Source of all values: a machine-learned model estimating the named method's output, not calculations or measurements. Some random noise has been added.

The ML-HSE06 E_b for neutral defects (energy released on pairing) for Ag on the Si site paired with Mo on the Si site (Ag_Si–Mo_Si) in 4H-SiC is 0.9 eV.
The binding energy (neutral pair from neutral constituents, positive means attraction) that ML-HSE06 assigns to the beryllium–vacancy complex (Be$_{\mathrm{Zn}}$–v$_{\mathrm{Zn}}$) in wurtzite zinc monoxide is about 0.26 eV.
Method: ML-HSE06; property: binding energy for neutral defects (positive if bound); structure: Mo on B's site next to interstitial Zn in cubic BAs (F-43m); value: about 0.7 eV.
The entry for Ti on Zr's site next to interstitial Pd in monoclinic ZrO2 (P21/c) records the ML-HSE06 E_bind (positive means attraction) for neutral defects as 1.12 eV.
For the complex formed by an interstitial vanadium atom and F replacing S in 2H-WS2 (P63/mmc), ML-HSE06 gives the binding energy (positive if they attract) (between neutral defects) as 1.69 eV.
The ML-HSE06 number for the association energy (energy cost of separating the pair) for neutral pair from neutral constituents of a Co–Mo defect pair (Co_i–Mo_Al) in alpha-Al2O3 is about 2.1 eV.
Within ML-HSE06, the complex binding energy (positive if bound) for neutral pair from neutral constituents for a defect pair of the zinc interstitial and nitrogen substituting for phosphorus in GaP comes to 0.7 eV.
Property: complex binding energy for neutral defects (isolated defects minus complex); system: a defect pair of an interstitial Au atom and a substitutional P impurity at the O site in zircon (ZrSiO$_4$); ML-HSE06 value: 2.22 eV.
The binding energy of the complex (neutral pair from neutral constituents, positive = bound) for a S$_\text{O}$-Te$_\text{O}$ pair in o-hafnia (Pca2$_{1}$, No. 29), according to ML-HSE06, is 0.06 eV.
Going by ML-HSE06, the binding energy E$_{b}$ (neutral pair from neutral constituents, energy released on pairing) for titanium at an interstitial site paired with a palladium dopant on a gallium site (Ti$_\text{i}$–Pd$_\text{Ga}$) in beta-gallium(III) oxide should be 2.8 eV.
ML-HSE06 | Be on Ga's site next to interstitial Cl in zinc-blende GaP (F-43m) | binding energy (positive if they attract) (between neutral defects) | 1.1 eV
The association energy (positive means attraction) for neutral pair from neutral constituents obtained with ML-HSE06 for V(Ga)–Li(i) in CuAu-I ordered In0.5Ga0.5As (an ordered alloy) is 2.59 eV.
For the (Bi(W) + Al(W)) complex in tungstenite (tungsten disulfide) (P6₃/mmc), we find the ML-HSE06 binding energy of the complex (neutral pair from neutral constituents, positive means attraction) to be 0.79 eV.
Going by ML-HSE06, the binding energy (positive if they attract) (between neutral defects) for Sn-site Na paired with N at an interstitial site in α-SnO (#129) should be 0.6 eV.
